Approximate values from a learned model for materials that may not exist (not simulated directly):

With ML-r²SCAN+rVV10, we obtain for C₆H₁₄Cl₄P₂Pd [P-1] a CBM effective mass of 4.8 m_0.

Calculations on CrMn₂Tl₃Se₆ [C2/m] with ML-DFT-r2SCAN yield a formation energy of -0.69 eV/atom.